Rough figures, taken from calculations and perturbed at random.

As for the In$_{0.5}$Al$_{0.5}$P/In$_{0.5}$Ga$_{0.5}$P(001) interface, the conduction band offset of In$_{0.5}$Al$_{0.5}$P with respect to In$_{0.5}$Ga$_{0.5}$P with approximate r²SCAN comes out at 0.2 eV.
As for the In$_{0.5}$Al$_{0.5}$As/In$_{0.5}$Ga$_{0.5}$As(001) interface, the conduction band offset of In$_{0.5}$Al$_{0.5}$As with respect to In$_{0.5}$Ga$_{0.5}$As with approximate r²SCAN comes out at 0.7 eV.
With the approximate HSE functional, the conduction band offset of Al$_{0.5}$Ga$_{0.5}$As with respect to GaAs for the Al$_{0.5}$Ga$_{0.5}$As/GaAs(001) interface works out to about 0.35 eV.
If approximate r²SCAN is used for the interface of Si$_{0.5}$Ge$_{0.5}$ grown on (110) silicon (remark: the alloy is an ordered stand-in), the resulting conduction band offset of Si$_{0.5}$Ge$_{0.5}$ with respect to Si is about -0.03 eV.
The approximate HSE conduction band offset of Ge with respect to Si for the interface between Ge and the Si(110) substrate is about 0.13 eV.
The approximate r²SCAN result for the conduction band offset of Si with respect to Si$_{0.75}$Ge$_{0.25}$ of the interface of Si on Si0.75Ge0.25(001) (remark: the alloy is an ordered stand-in) is about 0.0 eV.
Result for the interface of GaAs grown on (110) germanium, approximate HSE level, conduction band offset of GaAs with respect to Ge: about 0.0 eV.
